Machine-learning estimates, not calculations

| crystal | symmetry | case | theory | remark | result |
|---|---|---|---|---|---|
| hexagonal germanium dioxide | - | P-C pair (P_O–C_O) | ML-estimated DFT-HSE06 | shallow levels aren't counted | ε(+4/+3) − E_v 0.3 eV |
| Si2N2O (disilicon dinitride oxide) | Cmc2_1 | Na-Hf pair (Na_i–Hf_Si) | ML-predicted DFT-HSE06 | shallow levels aren't counted | ε(+1/-1) − E_v 4.79 eV |